# ML estimates for possibly hypothetical materials

| Formula | Method | Refractive index at long wavelengths |
|---|---|---|
| beta-NbBiO<sub>4</sub> | ML-r2SCAN+rVV10 shifted to the HSE06 gap | 2.3 |